Machine-learning estimates, not calculations

Q: What does estimated r²SCAN+rVV10 give for Os(0001) bonded to Al-terminated Ta2AlC(0001) (211 MAX type) (remark: this method has passed no lab check, and failed one on pairs that react)?
A: The work of separation is 4.55 J/m².

Task: estimate the estimated r²SCAN+rVV10 result for trigonal ZrTe2(0001) with an orthorhombic PtSi(101) overlayer.
Answer: work of separation 0.73 J/m²

Task: estimate the estimated r²SCAN+rVV10 result for hexagonal LiPd(10-10) with a hexagonal Nb2AlC(10-10) overlayer.
Answer: work of separation 2.56 J/m²

Task: estimate the estimated r²SCAN+rVV10 result for rhombohedral KYS2(0001) with a rhombohedral MoB2(10-11) overlayer (remark: this method failed a lab check: work of separation).
Answer: work of separation 0.47 J/m²

Task: estimate the estimated r²SCAN+rVV10 result for perovskite SrBiO3(010) with an orthorhombic ThSe2(101) overlayer.
Answer: work of separation 1.2 J/m²

Q: What does estimated r²SCAN+rVV10 give for tetragonal TiGa3(112) with a hexagonal Ti(10-11) overlayer?
A: The work of separation is 3.68 J/m².

Task: estimate the estimated r²SCAN+rVV10 result for Fm-3m SrO(100) on Fm-3m LiI(100).
Answer: work of separation 0.51 J/m²

Task: estimate the estimated r²SCAN+rVV10 result for cubic CaS(100) with a cubic ZnGa2O4(110) overlayer.
Answer: work of separation 1.02 J/m²

Q: What does estimated r²SCAN+rVV10 give for SiO2(001) (P4_12_12) with a fcc Pd(111) overlayer (remark: this method failed a lab check: work of separation)?
A: The work of separation is 1.62 J/m².

Q: What does estimated r²SCAN+rVV10 give for L12 NbIr3(110) with a tetragonal TiH2(101) overlayer?
A: The work of separation is 4.26 J/m².

Task: estimate the estimated r²SCAN+rVV10 result for fcc Pb(111) with a NaTl-type LiGa(110) overlayer.
Answer: work of separation 1.04 J/m²

Task: estimate the estimated r²SCAN+rVV10 result for Pm-3m ScPd3(110) on I4/mmm Gd2BiO2(001).
Answer: work of separation 3.18 J/m²

Q: What does estimated r²SCAN+rVV10 give for tetragonal Sr2Nb5O9(001) with a hexagonal Ti2AlC(0001) overlayer?
A: The work of separation is 2.51 J/m².

Task: estimate the estimated r²SCAN+rVV10 result for cubic Mo3Ga(111) with a Heusler Co2MnSn(111) overlayer.
Answer: work of separation 5.28 J/m²

Q: What does estimated r²SCAN+rVV10 give for Pnnm CrB4(101) on I4/mcm Mo2B(001)?
A: The work of separation is 4.82 J/m².

Q: What does estimated r²SCAN+rVV10 give for cubic GaSb(100) with a cubic Ba3SnO(100) overlayer (remark: this method failed a lab check: work of separation)?
A: The work of separation is 1.4 J/m².

Task: estimate the estimated r²SCAN+rVV10 result for trigonal CaMg2Sb2(10-11) with an α-Mg3Sb2(10-11) overlayer.
Answer: work of separation 1.1 J/m²

Task: estimate the estimated r²SCAN+rVV10 result for cubic LaS(100) with a tetragonal TaTe4(100) overlayer.
Answer: work of separation 1.17 J/m²

Q: What does estimated r²SCAN+rVV10 give for Fm-3m Pd(110) on R-3m NaInS2(10-14) (remark: this method failed a lab check: work of separation)?
A: The work of separation is 1.71 J/m².

Task: estimate the estimated r²SCAN+rVV10 result for rhombohedral SrCN2(01-12) with a rock-salt LaBi(100) overlayer (remark: this method failed a lab check: work of separation).
Answer: work of separation 0.64 J/m²

Q: What does estimated r²SCAN+rVV10 give for cubic CoGa(111) with a fcc Cu(100) overlayer?
A: The work of separation is 3.34 J/m².

Task: estimate the estimated r²SCAN+rVV10 result for P4132 Nb3Al2C(110) on P-62m Pt2Ge(10-11).
Answer: work of separation 4.1 J/m²

Task: estimate the estimated r²SCAN+rVV10 result for Fm-3m Au(111) on Pa-3 PdAs2(110).
Answer: work of separation 1.71 J/m²

Task: estimate the estimated r²SCAN+rVV10 result for trigonal SrZn2P2(0001) with a tetragonal PbTiO3(100) overlayer.
Answer: work of separation 0.91 J/m²

Task: estimate the estimated r²SCAN+rVV10 result for trigonal GeO2(10-11) with a tetragonal Nb5Te4(110) overlayer (remark: this method failed a lab check: work of separation).
Answer: work of separation 0.96 J/m²

Q: What does estimated r²SCAN+rVV10 give for MoSi2-type OsAl2(001) with a TaN(10-10) (P-6m2) overlayer (remark: this method failed a lab check: work of separation)?
A: The work of separation is 2.39 J/m².

Task: estimate the estimated r²SCAN+rVV10 result for rhombohedral Y2C(10-14) with a WC-type MoP(10-10) overlayer.
Answer: work of separation 3.1 J/m²

Task: estimate the estimated r²SCAN+rVV10 result for orthorhombic GeS(100) with an orthorhombic NbB(010) overlayer (remark: this method failed a lab check: work of separation).
Answer: work of separation 2.67 J/m²

Task: estimate the estimated r²SCAN+rVV10 result for Pbcn W2C(101) on P63/mmc Zr3Al3C5(0001).
Answer: work of separation 3.51 J/m²

Task: estimate the estimated r²SCAN+rVV10 result for fluorite CaF2(111) with a cubic PmPo(100) overlayer (remark: this method failed a lab check: work of separation).
Answer: work of separation 0.42 J/m²

Task: estimate the estimated r²SCAN+rVV10 result for tetragonal Pr2O2Te(101) with a cubic ZrN(100) overlayer (remark: this method failed a lab check: work of separation).
Answer: work of separation 0.86 J/m²

Q: What does estimated r²SCAN+rVV10 give for P-3m1 Sc2C(0001) on R-3m RbLaSe2(0001) (remark: this method failed a lab check: work of separation)?
A: The work of separation is 0.3 J/m².